Estimates, from a fitted model

For each compound: ML-estimated lattice contribution to the thermal conductivity [W m⁻¹ K⁻¹]; ML-estimated volume per atom [Å³]; ML-estimated formation enthalpy [eV/atom]; ML-estimated total thermal conductivity [W/(m K)]
Cu0.01Bi1.75Fe0.25Te2O, 0.78 27 -0.53 0.78
HfC0.4675Ir0.4675, 12 15.4 -0.95 20
CoGeNb, 14 14.1 -0.50 7.4
Pb0.99Ga0.01Se, 1.7 29 -0.50 1.7
TmNi4As12, 3.5 17.3 -0.35 7.9
GeSn2Te4 (No. 166), 0.60 31 -0.23 0.67
Sc0.4Lu0.6AuSn, 6.1 23 -0.85 4.0
RuGe0.35Sb2Te0.65, 1.7 23 -0.28 2.2
LuPtSn, 4.1 21 -1.09 19
CdNaSb, 0.65 27 -0.38 1.1
CrSnTe3, 1.5 29 -0.31 1.2
ZrCo0.83Ir0.17Sb, 10 18.9 -0.83 11
GeScTe3, 1.8 30 -0.75 1.5
Sr0.0392Ba0.9408Fe4Sb12.08, 1.9 23 -0.21 1.9
Ca7Sn3, 1.2 32 -0.70 1.2
GeSe4Zn2 (No. 11), 3.6 24 -0.64 2.5
Sc3Os0.97V0.03C4, 14 11.5 -0.63 16